Predictions of a model fitted to DFT for real and hypothetical materials:

When CeSr2Ge2O6 [P-3m1] is calculated with ML-r2SCAN shifted to the HSE06 gap, the ideal PCE at 0.5 μm absorber thickness (direct transitions only) is 12.1 %. When H29PbC26N3Cl2O7 [C2/m] is calculated with ML-r2SCAN+rVV10 shifted to the HSE06 gap, the ideal PCE at 0.5 μm absorber thickness (direct transitions only) is 0.6 %. When CsSbO7Te2 [Cmcm] is calculated with ML-r2SCAN+rVV10 shifted to the HSE06 gap, the ideal PCE at 0.5 μm absorber thickness (direct transitions only) is 0.0 %. We ran ML-r2SCAN shifted to the HSE06 gap with spin–orbit coupling on SrLi2I4 [C2/m] and found that its ideal PCE at 0.5 μm absorber thickness (direct transitions only) is 0.0 %. We ran ML-r2SCAN shifted to the HSE06 gap with spin–orbit coupling on Cd2HgMgS4 [I-42m] and found that its ideal PCE at 0.5 μm absorber thickness (direct transitions only) is 20.4 %. When NaK5Br6 [C2/m] is calculated with ML-r2SCAN+rVV10 shifted to the HSE06 gap, the ideal PCE at 0.5 μm absorber thickness (direct transitions only) is 0.0 %. When ZnCdH8C10N4O10 [P2_1/c] is calculated with ML-r2SCAN+rVV10 shifted to the HSE06 gap, the ideal PCE at 0.5 μm absorber thickness (direct transitions only) is 0.0 %. When Ca3Bi2P4O16 [Cc] is calculated with ML-r2SCAN shifted to the HSE06 gap, the ideal PCE at 0.5 μm absorber thickness (direct transitions only) is 0.0 %. We ran ML-r2SCAN shifted to the HSE06 gap on LiSrF3 [R3c] and found that its ideal PCE at 0.5 μm absorber thickness (direct transitions only) is 0.0 %. We ran ML-r2SCAN shifted to the HSE06 gap on LaPbO2I [Cmcm] and found that its ideal PCE at 0.5 μm absorber thickness (direct transitions only) is 0.1 %. When Na3Cr3TiS8 [R-3m] is calculated with ML-r2SCAN shifted to the HSE06 gap, the ideal PCE at 0.5 μm absorber thickness (direct transitions only) is 25.6 %. We ran ML-r2SCAN shifted to the HSE06 gap on Cu2BaO4 [I4_1/a] and found that its ideal PCE at 0.5 μm absorber thickness (direct transitions only) is 15.8 %. When AgLaSrTe3 [Pnma] is calculated with ML-r2SCAN+rVV10 shifted to the HSE06 gap, the ideal PCE at 0.5 μm absorber thickness (direct transitions only) is 17.8 %. We ran ML-r2SCAN shifted to the HSE06 gap with spin–orbit coupling on BMgF5 [Immm] and found that its ideal PCE at 0.5 μm absorber thickness (direct transitions only) is 0.0 %. We ran ML-r2SCAN shifted to the HSE06 gap on Sr2ZrTiN4 [P4mm] and found that its ideal PCE at 0.5 μm absorber thickness (direct transitions only) is 23.2 %. When Ag2CaBaP2 [P-3m1] is calculated with ML-r2SCAN shifted to the HSE06 gap, the ideal PCE at 0.5 μm absorber thickness (direct transitions only) is 14.1 %.